Estimated by a model fitted to DFT

Compound  Space group  Case  Method  Remark  Charge-state transition level (+1/0) referenced to the VBM [eV]
monoclinic HfO₂  P2₁/c  defect pair of the Cr interstitial and the Co interstitial (Crᵢ–Coᵢ)  ML-predicted DFT-HSE06  shallow levels aren't counted  4.09